Estimated by a model fitted to DFT

P63/mmc Tl(10-11) on Fm-3m HfO2(111) / ML-predicted r²SCAN+rVV10 (remark: this method failed a lab check: work of separation) / interface separation energy: 0.52 J m-2
R-3c Ti2O3(0001) grown on Im-3m V(110) / ML-predicted r²SCAN+rVV10 / interface separation energy: 2.79 J m-2
P6_3mc InN(11-20) grown on Pm-3m Mg3NF3(100) / ML-predicted r²SCAN+rVV10 / interface separation energy: 1.55 J m-2
Fm-3m Ag(110) grown on R-3m RbLuSe2(0001) / ML-predicted r²SCAN+rVV10 (remark: this method failed a lab check: work of separation) / interface separation energy: 0.34 J m-2
Cu(001) coating on Sc2Si2O7(110) / ML-predicted r²SCAN+rVV10 (remark: this method failed a lab check: a work of adhesion's change between two substrates) / work of interfacial separation per unit area: 0.81 J m-2
P-3m1 Sc2C(01-11) on Ccce AuSn4(010) / ML-predicted r²SCAN+rVV10 / interface separation energy: 1.83 J m-2
Pm-3m HfIr3(100) on P42/n Zr3Ge(100) / ML-predicted r²SCAN+rVV10 / interface separation energy: 5.43 J m-2
Pm-3m BaMoO3(111) grown on Pnma SrCO3(100) / ML-predicted r²SCAN+rVV10 (remark: this method failed a lab check: work of separation) / interface separation energy: 1.11 J m-2
Pm-3n V3Sb(100) grown on P4_2/nmc HfO2(001) / ML-predicted r²SCAN+rVV10 (remark: this method failed a lab check: work of separation) / interface separation energy: 2.11 J m-2
P-3m1 MgAl2C2(10-11) grown on Pmn2_1 Ag3PS4(100) / ML-predicted r²SCAN+rVV10 / interface separation energy: 1.18 J m-2
Pnma SrRuO3(100) grown on P6_3/mmc Nd(0001) / ML-predicted r²SCAN+rVV10 / interface separation energy: 3.68 J m-2
P-3m1 Hf2N2S(0001) on P-3m1 MgCl2(0001) / ML-predicted r²SCAN+rVV10 / interface separation energy: 0.34 J m-2